Surrogate-model predictions

Calculations on a film of ZrMo<sub>2</sub>(111) on TiSe<sub>2</sub>(0001) with ML-estimated r2SCAN+rVV10 yield a work of separation of 2.4 J/m².
With ML-estimated r2SCAN+rVV10, we obtain for a film of ThP(100) on Mo<sub>2</sub>N(100) a work of separation of 2.39 J/m².
With ML-estimated r2SCAN+rVV10, we obtain for a film of Pd<sub>2</sub>Si(0001) on MoSi<sub>2</sub>(001) a work of separation of 3.29 J/m².
Calculations on a film of Al(111) on RbH(110) with ML-estimated r2SCAN+rVV10 (remark: this method failed a lab check: work of separation) yield a work of separation of 0.59 J/m².
Calculations on a film of SrNb<sub>4</sub>O<sub>6</sub>(001) on tetragonal BaTiO<sub>3</sub>(110) with ML-estimated r2SCAN+rVV10 (remark: this method failed a lab check: work of separation) yield a work of separation of 1.29 J/m².
With ML-estimated r2SCAN+rVV10, we obtain for I-43d Bi4Ge3O12(100) on I41/a CaWO4(001) a work of separation of 1.03 J/m².
Calculations on a film of SbI<sub>3</sub>(0001) on Li<sub>3</sub>As(10-10) with ML-estimated r2SCAN+rVV10 yield a work of separation of 0.41 J/m².
With ML-estimated r2SCAN+rVV10, we obtain for the Cu<sub>3</sub>Au(111)/Zr-terminated SrZrO<sub>3</sub>(010) (orthorhombic perovskite structure) interface (remark: this method failed a lab check: a work of adhesion's change between two substrates) a work of separation of 1.13 J/m².
With ML-estimated r2SCAN+rVV10, we obtain for a film of Hf<sub>3</sub>Si<sub>2</sub>(111) on SrZn<sub>2</sub>P<sub>2</sub>(10-11) (remark: this method failed a lab check: work of separation) a work of separation of 1.72 J/m².
Calculations on a film of Sn(110) on HfS<sub>3</sub>(001) with ML-estimated r2SCAN+rVV10 (remark: this method failed a lab check: work of separation) yield a work of separation of 0.41 J/m².
With ML-estimated r2SCAN+rVV10, we obtain for a film of FeAl<sub>3</sub>Si<sub>2</sub>(001) on LaOCl(001) (remark: this method failed a lab check: work of separation) a work of separation of 0.35 J/m².
With ML-estimated r2SCAN+rVV10, we obtain for a film of CaSO<sub>4</sub>(100) on Ag<sub>2</sub>GeS<sub>3</sub>(100) a work of separation of 0.26 J/m².
Calculations on Fm-3m ScS(100) on P4/mmm CoPt(001) with ML-estimated r2SCAN+rVV10 yield a work of separation of 2.6 J/m².
Calculations on a film of NbPd<sub>3</sub>(001) on Mo<sub>2</sub>N(001) with ML-estimated r2SCAN+rVV10 yield a work of separation of 4.13 J/m².
Calculations on a film of LaCu<sub>2</sub>(10-10) on Na(111) with ML-estimated r2SCAN+rVV10 yield a work of separation of 1.35 J/m².
With ML-estimated r2SCAN+rVV10, we obtain for the TiAl(101)/ZnF<sub>2</sub>(110) (rutile structure) interface (remark: this method failed a lab check: a work of adhesion's change between two substrates) a work of separation of 1.17 J/m².